Approximate values from a learned model for real and hypothetical materials (not first-principles results)

* InAs/Al0.5625Ga0.4375As0.0625Sb0.9375 interface, strained to GaSb (001): ML-HSE06+SOC (remark: this method failed a lab check) electron barrier from InAs into Al0.5625Ga0.4375As0.0625Sb0.9375 1.34 eV
* Zn0.8125Mg0.1875Se0.0625Te0.9375/Cd0.125Mg0.875S0.625Se0.375 interface, strained to GaSb (001): ML-HSE06+SOC (remark: this method failed a lab check) electron barrier from Zn0.8125Mg0.1875Se0.0625Te0.9375 into Cd0.125Mg0.875S0.625Se0.375 -0.34 eV
* GaP/GaAs1−xPx (x = 0.5625) interface, strained to Al0.5625Ga0.4375As (110): ML-HSE06+SOC (remark: this method failed a lab check) electron barrier from GaP into GaAs0.4375P0.5625 0.08 eV
* In0.1875Al0.125Ga0.6875As0.625P0.375/AlAs interface, strained to InP (001): ML-HSE06+SOC (remark: this method failed a lab check) electron barrier from In0.1875Al0.125Ga0.6875As0.625P0.375 into AlAs 0.20 eV
* AlxGa1−xP (x = 0.75)/AlxGa1−xAs (x = 0.5) interface, strained to GaAs (001): ML-HSE06+SOC (remark: this method failed a lab check) electron barrier from Al0.75Ga0.25P into Al0.5Ga0.5As 0.58 eV
* InxGa1−xSb (x = 0.3125)/In0.75Al0.25As0.75Sb0.25 interface, strained to InAs (001): ML-HSE06+SOC (remark: this method failed a lab check) electron barrier from In0.3125Ga0.6875Sb into In0.75Al0.25As0.75Sb0.25 -0.43 eV
* ZnxMg1−xS (x = 0.1875)/InxGa1−xP (x = 0.8125) interface, strained to ZnSe (001): ML-HSE06+SOC (remark: this method failed a lab check) electron barrier from Zn0.1875Mg0.8125S into In0.8125Ga0.1875P -0.63 eV
* GaP1−xSbx (x = 0.4375)/In0.3125Al0.6875As0.125P0.875 interface, strained to GaAs (001): ML-HSE06+SOC (remark: this method failed a lab check) electron barrier from GaP0.5625Sb0.4375 into In0.3125Al0.6875As0.125P0.875 -0.36 eV